# Machine-learning estimates for known or invented materials (not first-principles results)

Task: estimate the ML-r2SCAN result for the (20$\bar{2}$1) NbRuB$_4$ surface (P6/mmm).
Answer: surface formation energy 2.1 J m-2

Task: estimate the ML-r2SCAN+rVV10 result for the (20$\bar{1}$) Sb$_4$TeSe$_5$ surface (Cm).
Answer: surface formation energy 0.2 J m-2

Task: estimate the ML-r2SCAN result for the (211) surface of CdMgSn2As4 (I-4).
Answer: surface formation energy 0.7 J m-2

Q: What does ML-r2SCAN give for the (114) Sn$_4$Mn$_9$Ba surface (I4/mcm)?
A: The surface formation energy is 1.0 J m-2.

Task: estimate the ML-r2SCAN+rVV10 result for the (110) GaMg$_2$AgS$_4$ surface (Pmn2$_1$).
Answer: surface formation energy 0.6 J m-2

Task: estimate the ML-r2SCAN result for the (101) WK$_2$Cl$_2$F$_4$ surface (C2/m).
Answer: surface formation energy 0.2 J m-2

Task: estimate the ML-r2SCAN+rVV10 result for the (021) surface of MgSb2S4 (Pbam).
Answer: surface formation energy 0.3 J m-2

Task: estimate the ML-r2SCAN result for the (001) surface of YBi(BO3)2 (P1).
Answer: surface formation energy 0.7 J m-2

Q: What does ML-r2SCAN give for the (102) In$_4$La$_5$Ge surface (P4/mmm)?
A: The surface formation energy is 0.8 J m-2.

Task: estimate the ML-r2SCAN+rVV10 result for the (100) CuBaGe surface (P2$_1$3).
Answer: surface formation energy 0.9 J m-2

Task: estimate the ML-r2SCAN result for the (103) TiNb$_2$BeO$_8$ surface (I$\bar{4}$m2).
Answer: surface formation energy 0.8 J m-2

Task: estimate the ML-r2SCAN result for the (101) calcium perrhenate surface (I$\bar{4}$).
Answer: surface formation energy 0.3 J m-2

Q: What does ML-r2SCAN give for the (0001) Sr$_2$SiN$_2$F$_2$ surface (P$\bar{3}$m1)?
A: The surface formation energy is 0.4 J m-2.

Task: estimate the ML-r2SCAN+rVV10 result for the (100) TlCs$_2$Sb surface (P2$_1$/m).
Answer: surface formation energy 0.2 J m-2

Q: What does ML-r2SCAN give for the (0001) surface of Si3GeMo6 (P3)?
A: The surface formation energy is 2.2 J m-2.

Q: What does ML-r2SCAN give for the (231) YScGe$_4$Rh$_2$ surface (I4/m)?
A: The surface formation energy is 1.2 J m-2.